an ML model of a learned potential predicts that a-Ta–Ti–Y–Si–O (19.2 at.% Ta, 5.3 at.% Ti, 4.6 at.% Y, 1.9 at.% Si and 69.1 at.% O) has a density of 5.94 g/cm³. ML-r2SCAN+rVV10 predicts that AgPO2 (space group Imm2) has a mean electron mass of 0.79 electron masses. ML-r2SCAN with HSE06 band edges gives As on P's site in RuP3 (space group P-1) (in the growth that favours it most) (remark: further charges may be stable) a formation energy with Fermi level in mid gap of 0.16 eV. ML-r²SCAN predicts that La3Ni3Bi (space group P6_3/m) has an energy of formation of -0.54 eV per atom. ML-r²SCAN gives amorphous SiO2/HfO2 with a mixed-oxide dipole layer (75% Ti, 25% Ce) (remark: a learned potential made the glass; this method failed a lab check; the HfO2 is largely crystalline) a threshold shift of -0.299 V. ML-r²SCAN predicts that Mg16Cu2PdPt3 (space group C2/m) has a bulk modulus of 65 GPa. ML-r²SCAN gives Cu as a dilute alloying solute in Os (osmium) (space group Pm-3n) a heat of solution from its element of 1.15 eV. ML-HSE06 predicts that a-GeSe (atomic ratio Ge:Se = 12:88) (remark: a learned potential made the glass) has a predicted gap without tail states of 2.31 eV.